Machine-learning estimates, not calculations

Formula, Method, Remark, Interfacial work of separation [J m⁻²]
tetragonal Si₃Ge(112) [diamond structure (110)] deposited on monoclinic AlNbO₄(201̄), ML-predicted r2SCAN+rVV10, -, 0.8
orthorhombic PtSi(100) deposited on hexagonal Tc(0001), ML-predicted r2SCAN+rVV10, -, 4
cubic Li₂S(110) deposited on tetragonal SmSF(001), ML-predicted r2SCAN+rVV10, -, 0.67
Fm-3m Pt(110) on P3221 SiO2(10-11), ML-predicted r2SCAN+rVV10, this method failed a lab check: work of separation, 2.06
cubic Ag(111) deposited on hexagonal WN(101̄0), ML-predicted r2SCAN+rVV10, -, 1.19
hexagonal NbB₂(101̄1) deposited on tetragonal CuAlSe₂(101), ML-predicted r2SCAN+rVV10, this method failed a lab check: work of separation, 1.12
cubic TiC(100) deposited on cubic ZnSe₂(110), ML-predicted r2SCAN+rVV10, this method failed a lab check: work of separation, 0.9
orthorhombic WP₂(010) deposited on tetragonal Nb₄O₅(100), ML-predicted r2SCAN+rVV10, -, 3.51
cubic TaN(100) deposited on trigonal CuScS₂(112̄0), ML-predicted r2SCAN+rVV10, this method failed a lab check: work of separation, 1.65
orthorhombic CdP₂(010) deposited on tetragonal ZrO₂(001), ML-predicted r2SCAN+rVV10, -, 0.55
trigonal Ti₂O(0001) deposited on monoclinic HfZrO₄(102̄) [ferroelectric hafnia (210)], ML-predicted r2SCAN+rVV10, this method failed a lab check: work of separation, 2.74
F-43m CdS(110) on Fm-3m LiF(100), ML-predicted r2SCAN+rVV10, -, 0.25